Estimates for ideal, clean interfaces

## Mo(110) (Im3̄m) grown on BaO₂H₂(001) (P2₁/c)
ML-predicted r2SCAN+rVV10 results
remark: this method failed a lab check: work of separation
work of separation: 0.93 J/m²

## Im-3m Cr(110) on P-4m2 AlInAs2(112) [zincblende (110)]
ML-predicted r2SCAN+rVV10 results
remark: this method failed a lab check: work of separation
work of separation: 2.37 J/m²

## Ba(110) on RuSi(110) (caesium chloride structure)
ML-predicted r2SCAN+rVV10 results
remark: this method has passed no lab check, and failed one on pairs that react
work of separation: 1.89 J/m²

## Ru(101̄0) (P6₃/mmc) grown on IrF₃(011̄2) (R3̄c)
ML-predicted r2SCAN+rVV10 results
remark: this method failed a lab check: work of separation
work of separation: 1.85 J/m²